Calculated results with some random noise added

[approximate HSE06] C [Fd-3m], B_C substitution next to Ge substituting for C: binding energy associated with B_C(-1) + Ge_C(0) + h⁺ → B_C–Ge_C(0) = 0.58 eV
[approximate HSE06] YF3, 0 state of the Pd interstitial, orthorhombic: migration barrier (along [0 1 0]) = 0.53 eV
[approximate HSE06] Si3N4 [P63/m], Cr in interstitial configuration [+1], β-phase, unpaired electrons: 5: energy barrier for diffusion (excluding formation) (along [0 0 1]) = 0.04 eV
[approximate HSE06] zinc-blende SiGe [F-43m], F_i interstitial beside a C_Si substitution, an ordered alloy (remark: C_Si–F_i(-1) can rearrange into a lower defect; C_Si(0) can rearrange into a lower defect; F_i can rearrange into a lower defect): binding energy for E_F pinned at the conduction band's bottom = -0.13 eV
[approximate HSE06] HfZrO4 [Pc], 1NN complex of F substituting for O with La occupying one Zr site, an ordered alloy: binding energy, neutral complex from neutral partners = 4.36 eV
[approximate HSE06] monoclinic ZrO2 [P21/c], substitutional scandium on the zirconium sublattice beside hafnium at a zirconium site: 0/-1 thermodynamic level (from VBM) = 0.4 eV
[approximate HSE06] monoclinic HfO2, La on the Hf site paired with S at an O site (remark: a level of La_Hf–S_O may be missing): transition level above valence band (+1/-1) = 2.86 eV
[approximate r2SCAN] BN [P63/mmc], H migration by the interstitial mechanism, hexagonal, charge +1: migration barrier (within the (0 0 1) plane) = 0.4 eV
[approximate r2SCAN] AlN [P63mc], Co migration by the interstitial mechanism, wurtzite, charge +1, unpaired electrons: 2: hopping barrier for long-range diffusion (within the (0 0 1) plane) = 1.71 eV
[approximate HSE06] zinc-blende InP, nearest-neighbor pair of Cd on the In site and Be on the In site (remark: the host may rearrange around Be_In–Cd_In(0)): energy of the 0/-2 transition above the valence band top = 0.65 eV
[approximate HSE06] quartz-type GeO2, yttrium atom occupying a germanium site paired with an extra, interstitial hydrogen atom (remark: the host may rearrange around Y_Ge–H_i(+2); Y_Ge can rearrange into a lower defect; the host may rearrange around Y_Ge(+1)): reaction energy gain for Y_Ge(+1) + H_i(+1) → Y_Ge–H_i(+2) = 0.83 eV
[approximate HSE06] β-Ga2O3, complex of Zn occupying one Ga site and one Ca atom in place of a host Ga atom at nearest-neighbour separation: association energy for Ca_Ga(-1) + Zn_Ga(-1) → Ca_Ga–Zn_Ga(-2) = 0.01 eV